Rough figures, taken from calculations and perturbed at random.

Approximate LDA (VASP, on a learned potential's structure) | a Σ11(113) grain boundary in Rh with N in hole 1 | segregation energy per defect | about 0.02 eV
The binding energy (positive if they attract) (Fermi level at the conduction band's bottom) that approximate hybrid DFT (HSE06) assigns to the complex formed by Sc incorporated on the Hf sublattice and Sc incorporated on the Hf sublattice in polar orthorhombic hafnia (Pca2_1, #29) is -0.15 eV.
Checked the approximate r2SCAN+rVV10 with HSE06 band edges hole barrier from the lower sheet into the upper for monolayer LaOCl stacked on monolayer ZnPS3 (remark: this method failed a lab check: barrier for holes) and got 0.8 eV.
Here the segregation energy from the bulk for the antimony dopant replacing germanium at site 3 of atomic plane 5 (coordinated by 2 Ge and 2 Si) at the interface between Si0.5Ge0.5 and amorphous Ti0.50(Si,Ge)0.50, sample 22 is given by approximate r2SCAN (VASP, relaxed, k points: 4, spin orbit: False) as about -0.20 eV.
The short answer is that the approximate DFT (r2SCAN) upper bound on the migration barrier (in all three dimensions) for vacancy-mediated S diffusion on the O sublattice in beryllia (P6_3mc, #186, wurtzite, neutral charge state) (remark: At the highest saddle the closed shell isn't the lowest electronic state) is 6.13 eV.
Note on an InAlP (81.25% In)/InGaP (81.25% In) heterostructure (substrate: In0.8125Ga0.1875P(110)): hole barrier from the first layer into the second with approximate HSE06 + spin-orbit coupling is -0.12 eV.
Approximate r2SCAN+rVV10 with HSE06 band edges | Fm-3m MgO(100) on Pnma Ca2Si(100) | valence offset (film less substrate) | -4.11 eV
Entry for Ni migration by the vacancy mechanism in Ta (Im-3m, bcc, on Ta's site, paired with a vacancy of Ta): approximate DFT (r2SCAN) solute-vacancy binding energy (positive if they attract) = about 0.41 eV.
The short answer is that the approximate DFT (r2SCAN) transition level above valence band (+1/0) for the complex formed by Al incorporated on the Hf sublattice and Ta incorporated on the Hf sublattice in m-hafnia is about 0.2 eV.
The migration barrier (in all three dimensions) for W hopping between interstitial positions in copper(I) oxide (Pn-3m, #224, cuprite, 2+ charge state) (remark: At the lowest form or the saddle a carrier is only weakly bound, and spreads over much of the supercell; The lowest form's or the saddle's largest moves, in the smaller cell and then in HSE06, add up to over 0.8 Å, so HSE06's value is less sure), according to approximate DFT (r2SCAN), is about 1.38 eV.
For the unrelaxed work of separation for the HfPt/amorphous HfO2 interface (remark: a learned potential made the glass), the approximate DFT (r2SCAN) value is about 3.45 J/m².
The approximate DFT (r2SCAN) data give the migration barrier (within the (0 0 1) plane) for Zn hopping between interstitial positions in yttrium oxyfluoride (R-3m, #166, rhombohedral, 2+ charge state) as 2.7 eV.
[approximate hybrid DFT (HSE06)] The binding energy (positive if they attract) (between neutral defects) for the complex formed by an Al substitutional and a S substitutional in diamond-cubic germanium is about 1.5 eV.
Estimated energy relative to the main interface site (in place of P, in the interior of In0.5Ga0.5P) for N incorporated on the P sublattice at the In0.5Al0.5P-on-In0.5Ga0.5P(001) interface (areal density 1.55 × 10¹⁴ cm⁻²) (approximate hybrid DFT (HSE06)): about 0.61 eV.
This section concerns the complex formed by B incorporated on the Be sublattice and an O vacancy in wurtzite beryllia (P6_3mc, #186) (remark: B_Be–v_O can rearrange into a lower defect), whose binding energy (positive if they attract) (between neutral defects) in approximate hybrid DFT (HSE06) is about 1.52 eV.
